# A fitted model's guesses for materials that may not exist (not calculations)

S solute in Pt at 800 K by ML-DFT-r2SCAN => GB segregation free energy -1.16 eV
O in Ta at 600 K by ML-DFT-r2SCAN => GB segregation free energy -1.38 eV
Hg solute in Rh at 600 K by ML-DFT-r2SCAN => GB segregation free energy -0.71 eV
Br in Cu at 900 K by ML-DFT-r2SCAN => GB segregation free energy -1.09 eV
H solute in Ir at 750 K by ML-DFT-r2SCAN => GB segregation free energy -0.55 eV
Hf solute in Ni at 600 K by ML-DFT-r2SCAN => GB segregation free energy -0.90 eV
In solute in Cu at 900 K by ML-DFT-r2SCAN => GB segregation free energy -0.54 eV
Sb solute in Pd at 550 K by ML-DFT-r2SCAN => GB segregation free energy -0.37 eV